| formula | space group | theory | result |
|---|---|---|---|
| NaTaZnN₈ | R3̄m | ML-r2SCAN | optical dielectric constant calculated with r2SCAN 4.58 |
| Sc₄SiGeSb₃Rh₃ | I4/mmm | ML-r2SCAN+rVV10 | enthalpy of formation -0.99 eV per atom |